Q: What does an ML model of a dielectric-dependent hybrid + SOC give for the La0.5Y0.5Al0.25Sc0.75O3/Pb0.5Sr0.5TiO3 heterojunction (substrate: SrTiO3(001)) (remark: this method failed a lab check)?
A: The ΔE_v (first layer relative to the second layer) is -1.09 eV.